At the ML-r2SCAN+rVV10 with HSE06 band edges level, Pr incorporated on the Cu sublattice in Ba2In6CuGe2As5P4 in #7 (in the growth limit that most favours this defect) (remark: further charges may be stable) shows a formation energy with Fermi level in mid gap of 2.54 eV.
According to ML-r2SCAN+rVV10 with HSE06 band edges, Te on Se's site in Tl2HgSiTe3Se in Cm (in the growth that favours it most) (remark: further charges may be stable) has a formation energy with Fermi level in mid gap of -0.08 eV.
At the ML-r2SCAN with HSE06 band edges level, a cadmium-site vacancy ($\mathrm{V_{Cd}}$) in tetragonal CaCd$_3$N$_4$Si in I4$_1$/a (in the growth regime where the defect forms most readily) (remark: further charges may be stable) shows a formation energy with Fermi level in mid gap of 3.24 eV.
According to ML-r2SCAN+rVV10 with HSE06 band edges, tellurium on the aluminum site ($\mathrm{Te_{Al}}$) in rhombohedral AlInSeTe in R3m (in the growth regime where the defect forms most readily) (remark: further charges may be stable) has a formation energy with Fermi level in mid gap of 2.05 eV.
According to ML-r2SCAN with HSE06 band edges, a beryllium-site vacancy ($\mathrm{V_{Be}}$) in tetragonal Be$_2$Se$_4$Si in I$\bar{4}$ (in the growth regime where the defect forms most readily) (remark: further charges may be stable) has a formation energy with Fermi level in mid gap of 0.80 eV.
According to ML-r2SCAN with HSE06 band edges, a chlorine dopant on an oxygen site ($\mathrm{Cl_{O}}$) in monoclinic O$_6$SbSr$_2$Y in P2$_1$/c (in the growth regime where the defect forms most readily) (remark: further charges may be stable) has a formation energy with Fermi level in mid gap of 2.04 eV.
At the ML model of the study of a defect (r2SCAN+rVV10, against HSE06's band edges) level, an aluminum dopant on a tin site ($\mathrm{Al_{Sn}}$) in monoclinic O$_4$Sn$_3$ in P2$_1$/c (remark: further charges may be stable) shows a defect's formation energy in mid-gap, under the growth that favours it of 1.45 eV.
According to an ML model of the study of a defect (r2SCAN, against HSE06's band edges), a carbon dopant on an oxygen site ($\mathrm{C_{O}}$) in trigonal KO$_3$RbSe in P$\bar{3}$m1 (remark: further charges may be stable) has a defect's formation energy in mid-gap, under the growth that favours it of 5.37 eV.
At the ML-r2SCAN+rVV10 with HSE06 band edges level, Se vacancy in GeBi4Se8 in F-43m (in the growth that favours it most) (remark: further charges may be stable) shows a formation energy with Fermi level in mid gap of 0.50 eV.
According to ML-r2SCAN with HSE06 band edges, an oxygen dopant on an arsenic site ($\mathrm{O_{As}}$) in monoclinic As$_2$Be in C2/c (in the growth regime where the defect forms most readily) (remark: further charges may be stable) has a formation energy with Fermi level in mid gap of 3.76 eV.
According to ML-r2SCAN with HSE06 band edges, a zirconium dopant on an yttrium site ($\mathrm{Zr_{Y}}$) in orthorhombic O$_6$ScY$_3$ in Cmc2$_1$ (in the growth regime where the defect forms most readily) (remark: further charges may be stable) has a formation energy with Fermi level in mid gap of -1.30 eV.
At the ML-r2SCAN with HSE06 band edges level, a potassium dopant on a barium site ($\mathrm{K_{Ba}}$) in tetragonal Ba$_4$CaO$_5$ in I4/m (in the growth regime where the defect forms most readily) (remark: further charges may be stable) shows a formation energy with Fermi level in mid gap of -0.83 eV.
According to ML-r2SCAN+rVV10 with HSE06 band edges, B on Se's site in Bi4(P2Se6)3 in P-1 (in the growth that favours it most) (remark: further charges may be stable) has a formation energy with Fermi level in mid gap of 2.44 eV.
At the ML model of the study of a defect (r2SCAN+rVV10, against HSE06's band edges) level, interstitial H in Sr3Ge2SiAs6 in Pna21 (remark: further charges may be stable) shows a defect's formation energy in mid-gap, under the growth that favours it of 1.27 eV.
At the ML-r2SCAN with HSE06 band edges level, an oxygen-site vacancy ($\mathrm{V_{O}}$) in monoclinic MgO$_4$Zn$_3$ in Cm (in the growth regime where the defect forms most readily) (remark: further charges may be stable) shows a formation energy with Fermi level in mid gap of 0.64 eV.
At the ML-r2SCAN with HSE06 band edges level, N on O's site in SrBeO2 in Pnma (in the growth that favours it most) (remark: further charges may be stable) shows a formation energy with Fermi level in mid gap of 1.64 eV.